Properties predicted by machine learning for known or invented materials (not simulated directly).

We ran ML-r²SCAN on CPTi₂ (No. 194) and found that its zero-point vibrational energy (ZPVE) is 65 meV/atom.
We ran ML-r2SCAN+U on Bi₂Cd₄Mn₇O₂₂Ti (No. 1) and found that its zero-point vibrational energy (ZPVE) is 64 meV/atom.